Surrogate-model predictions

Task: estimate the ML-predicted r2SCAN+rVV10 result for Na (100) on top of MgAu (110).
Answer: separation work 1 J/m2

Q: What does ML-predicted r2SCAN+rVV10 give for Fm-3m Rh(110) on Fm-3m K2SiF6(110) (remark: this method failed a lab check: work of separation)?
A: The separation work is 0.5 J/m2.

Task: estimate the ML-predicted r2SCAN+rVV10 result for TiIr3 (100) on top of Mg (0001).
Answer: separation work 3.8 J/m2

Q: What does ML-predicted r2SCAN+rVV10 give for Fm-3m NbC(100) on P-3m1 SnS2(0001) (remark: this method failed a lab check: work of separation)?
A: The separation work is 0.9 J/m2.

Task: estimate the ML-predicted r2SCAN+rVV10 result for HfS3 (001) on top of BaSnF6 (11-20).
Answer: separation work 0.3 J/m2

Q: What does ML-predicted r2SCAN+rVV10 give for hexagonal CdSe (11-20) on top of LuTaO4 (010)?
A: The separation work is 0.5 J/m2.

Q: What does ML-predicted r2SCAN+rVV10 give for KTbS2 (10-14) on top of BaMg2As2 (0001)?
A: The separation work is 0.8 J/m2.

Task: estimate the ML-predicted r2SCAN+rVV10 result for P-43m Cu3NbSe4(100) on Pm-3m SrTiO3(100).
Answer: separation work 1 J/m2